ML-r2SCAN predicts that Tl3Pt8In (#160) has a resistivity times mean free path along best axis of 13.6 ×10⁻¹⁶ Ω m².
ML-r2SCAN predicts that La6GeTe3S2 (C2/m) has a resistivity times mean free path along best axis of 24.3 ×10⁻¹⁶ Ω m².
ML-r2SCAN gives BaCu2Sb2 (#129) a resistivity times mean free path along best axis of 15.3 ×10⁻¹⁶ Ω m².
ML-r2SCAN predicts that Hf10Ga6N (#162) has a resistivity times mean free path along best axis of 14.3 ×10⁻¹⁶ Ω m².
ML-r2SCAN predicts that Zr4W4Re5 (#12) has a resistivity times mean free path along best axis of 13.8 ×10⁻¹⁶ Ω m².
ML-r2SCAN gives LaMnNi2 (#194) a resistivity times mean free path along best axis of 15.4 ×10⁻¹⁶ Ω m².
ML-r2SCAN predicts that Y5Ir2Ag2 (#64) has a resistivity times mean free path along best axis of 21.9 ×10⁻¹⁶ Ω m².
ML-r2SCAN predicts that ScPt2Sb2 (C2/m) has a resistivity times mean free path along best axis of 17.7 ×10⁻¹⁶ Ω m².
ML-r2SCAN predicts that MoN (#62) has a resistivity times mean free path along best axis of 9.1 ×10⁻¹⁶ Ω m².
ML-r2SCAN predicts that MgFeAl5 (#21) has a resistivity times mean free path along best axis of 19.5 ×10⁻¹⁶ Ω m².
ML-r2SCAN gives La2PdPtIn4 (#38) a resistivity times mean free path along best axis of 18.1 ×10⁻¹⁶ Ω m².
ML-r2SCAN predicts that Ca3SnPd4Au3 (#65) has a resistivity times mean free path along best axis of 15.6 ×10⁻¹⁶ Ω m².
ML-r2SCAN predicts that Fe8GeIr2C (Cmmm) has a resistivity times mean free path along best axis of 14.4 ×10⁻¹⁶ Ω m².
ML-r2SCAN gives Na2LiRuAs2 (#72) a resistivity times mean free path along best axis of 21.9 ×10⁻¹⁶ Ω m².
ML-r2SCAN predicts that Al3InRh10Au2 (#139) has a resistivity times mean free path along best axis of 10.0 ×10⁻¹⁶ Ω m².
ML-r2SCAN gives Mg4GaGeC2 (#187) a resistivity times mean free path along best axis of 12.9 ×10⁻¹⁶ Ω m².
ML-r2SCAN predicts that Zr3Ru4Ta (#123) has a resistivity times mean free path along best axis of 14.8 ×10⁻¹⁶ Ω m².
ML-r2SCAN+rVV10 predicts that Sr2MgPd3Sb4 (#115) has a resistivity times mean free path along best axis of 20.1 ×10⁻¹⁶ Ω m².
ML-r2SCAN+rVV10 gives SrVTe3W2 (#155) a resistivity times mean free path along best axis of 69 ×10⁻¹⁶ Ω m².
ML-r2SCAN gives Sr12Cr2Ga2Pd12Pt (#21) a resistivity times mean free path along best axis of 31.8 ×10⁻¹⁶ Ω m².
ML-r2SCAN gives YRhAsF (#11) a resistivity times mean free path along best axis of 20.1 ×10⁻¹⁶ Ω m².
ML-r2SCAN predicts that Sr3Mn24Al8Zn4 (#139) has a resistivity times mean free path along best axis of 22.0 ×10⁻¹⁶ Ω m².
ML-r2SCAN+U+rVV10 gives KNi6AgO4F12 (#10) a resistivity times mean free path along best axis of 78 ×10⁻¹⁶ Ω m².
ML-r2SCAN gives TaMnPd2 (#123) a resistivity times mean free path along best axis of 14.7 ×10⁻¹⁶ Ω m².
ML-r2SCAN gives Sc2Fe (#2) a resistivity times mean free path along best axis of 27.2 ×10⁻¹⁶ Ω m².
ML-r2SCAN predicts that Mg8Co5Sb8Pd35 (#123) has a resistivity times mean free path along best axis of 20.5 ×10⁻¹⁶ Ω m².
ML-r2SCAN predicts that AgCa5 (#38) has a resistivity times mean free path along best axis of 17.3 ×10⁻¹⁶ Ω m².
ML-r2SCAN predicts that CaPr4Zn3Si6Sn (#194) has a resistivity times mean free path along best axis of 28.9 ×10⁻¹⁶ Ω m².
ML-r2SCAN gives SrCuGe (I41md) a resistivity times mean free path along best axis of 15.6 ×10⁻¹⁶ Ω m².
ML-r2SCAN gives Ir3SnZn4 (#139) a resistivity times mean free path along best axis of 10.8 ×10⁻¹⁶ Ω m².
ML-r2SCAN predicts that Y4ZrTi40Pt3 (Pmmm) has a resistivity times mean free path along best axis of 18.8 ×10⁻¹⁶ Ω m².
ML-r2SCAN predicts that YRh2Si2 (#139) has a resistivity times mean free path along best axis of 10.3 ×10⁻¹⁶ Ω m².